At the ML-r2SCAN with HSE06 band edges level, an AuAl$_{2}$ contact on Si (111), with Ba segregated at the interface (remark: this method failed a lab check) shows an electron barrier of 0.60 eV.
At the ML-r2SCAN with HSE06 band edges level, a ZrNi contact on AlGaAs$_{2}$ (110) (remark: this method failed a lab check) shows an electron barrier of 0.73 eV.
According to ML-r2SCAN with HSE06 band edges, a TaRu contact on Si (001), with B segregated at the interface (remark: this method failed a lab check) has an electron barrier of 0.57 eV.
According to ML-r2SCAN with HSE06 band edges, YIr on ZnSe(001) (remark: this method failed a lab check) has an electron barrier of 0.60 eV.
According to ML-r2SCAN with HSE06 band edges, Nb2AlC on diamond(111) (remark: this method failed a lab check) has an electron barrier of 4.43 eV.
According to ML-r2SCAN with HSE06 band edges, a HfSi$_{2}$ contact on β-Ga$_{2}$O$_{3}$ (100) (remark: this method failed a lab check) has an electron barrier of 0.10 eV.
At the ML-r2SCAN with HSE06 band edges level, a Ti$_{5}$Sn$_{3}$ contact on Si (001) (remark: this method failed a lab check) shows an electron barrier of 0.34 eV.
According to ML-r2SCAN with HSE06 band edges, an ErAu contact on InAlAs$_{2}$ (001) (remark: this method failed a lab check; 4f levels left out) has an electron barrier of 0.22 eV.
At the ML-r2SCAN with HSE06 band edges level, an IrSn$_{2}$ contact on Si (001), with Er segregated at the interface (remark: this method failed a lab check; 4f levels left out) shows an electron barrier of 0.48 eV.
At the ML-r2SCAN with HSE06 band edges level, an AuGa contact on β-Ga$_{2}$O$_{3}$ (100) (remark: this method failed a lab check) shows an electron barrier of 0.44 eV.
According to ML-r2SCAN with HSE06 band edges, a NbGa$_{3}$ contact on Si (111) (remark: this method failed a lab check) has an electron barrier of 0.53 eV.
At the ML-r2SCAN with HSE06 band edges level, a CaAu$_{5}$ contact on AlGaN$_{2}$ (0001) (remark: this method failed a lab check) shows an electron barrier of 1.77 eV.
At the ML-r2SCAN with HSE06 band edges level, a RhPb contact on 4H-SiC (000$\bar{1}$) (remark: this method failed a lab check) shows an electron barrier of 1.32 eV.
According to ML-r2SCAN with HSE06 band edges, an YGa$_{2}$ contact on diamond (001) (remark: this method failed a lab check) has an electron barrier of 4.21 eV.
At the ML-r2SCAN with HSE06 band edges level, a NbN contact on In$_{2}$AsP (001) (remark: this method failed a lab check) shows an electron barrier of 0.00 eV.
At the ML-r2SCAN with HSE06 band edges level, a SrSi contact on GaN (0001) (remark: this method failed a lab check) shows an electron barrier of 0.33 eV.